Within ML-r2SCAN+D3, a-Se71Ge23Te6 (remark: a learned potential made the glass) is found to have an energy of formation (E_form) of -0.11 eV atom⁻¹.